Machine-learning estimates, not calculations

c-Si, pair made of a Si self-interstitial and a vanadium interstitial by ML-predicted HSE06 (remark: shallow levels aren't counted) → (0/-) acceptor level above the valence band 1.1 eV